Approximate values from a learned model for possibly hypothetical materials (not simulated directly).

ML-r2SCAN run on As2CoPd9Tl2 (Cmm2) finished: ΔEf = -0.3 eV/atom
ML-r²SCAN and HSE06 run on Ag10O13Si4 (P1) finished: static dielectric constant κ = 10
ML-r²SCAN+rVV10 run on Cu2SnTe3(101) (Imm2)/AgBr(111) (Fm-3m) (remark: this method failed a lab check) finished: W_sep = 0.7 J m-2
an ML model of a dielectric-dependent hybrid + spin-orbit coupling run on interface of β-(Al0.25Lu0.75)2O3 with β-(Al0.625Ga0.375)2O3 (substrate: β-Al0.25Ga1.75O3(−201)) (remark: this method failed a lab check) finished: band offset CBM(β-Al1.25Ga0.75O3) − CBM(β-Al0.5Lu1.5O3) = -0.6 eV
ML-r2SCAN run on amorphous SiO2/HfO2 with an oxide layer of 75% Ti and 25% Ca (remark: a learned potential made the glass; this method failed a lab check; the HfO2 is largely crystalline) finished: Vth shift = -0.27 V
ML-r²SCAN+U+rVV10 run on SrNb2Si4O14 (Pc), (001) surface finished: VBM depth below vacuum = 7.1 eV
an ML model of a learned potential run on a-Si0.69Al0.31O1.56N0.19 finished: ρ = 2.5 g/cm³
ML-r²SCAN+rVV10 run on a-Al2O3-GeO2-Y2O3 (33.3 mol% GeO2 and 16.7 mol% Y2O3, balance Al2O3) (remark: a learned potential made the glass) finished: formation energy relative to the pure elements = -3.0 eV/atom
an ML model of a dielectric-dependent hybrid + spin-orbit coupling run on β-Al0.5In0.5GaO3/β-Al1.25Ga0.75O3 on β-Al0.25In0.25Ga1.5O3(001) (remark: this method failed a lab check) finished: band offset VBM(β-Al0.5In0.5GaO3) − VBM(β-Al1.25Ga0.75O3) = 0.4 eV
ML-r2SCAN run on Be3Rb2S4(1 0 0) (Ibam) finished: VBM depth below vacuum = 4.4 eV
ML-r2SCAN run on Nb4RhN2 (Cmcm) finished: plasma frequency ωp = 3.4 eV
ML-r²SCAN+rVV10 with HSE06 band edges run on P6222 CrSi2(10-10) on I41/a BaMoO4(001) finished: band offset VBM(CrSi2) − VBM(BaMoO4) = 4.4 eV
ML-r2SCAN run on Cu10Ga6GdPdSc (Immm) finished: orientation-averaged linear expansion coefficient α(300 K) = 15 ×10⁻⁶ K⁻¹
ML-r2SCAN run on NaNiS2(0 0 1) (C2/m) finished: workfunction = 3.3 eV
ML-r²SCAN with HSE06 band edges run on In2Si2O7 (C2/m), P on Si's site, in the growth that favours it most (remark: further charges may be stable) finished: energy of defect formation with the Fermi level at the gap centre = -0.9 eV
ML-r2SCAN run on Mo18Ni2Re3Te16W6 (I4/mmm) finished: plasma frequency ωp = 1.7 eV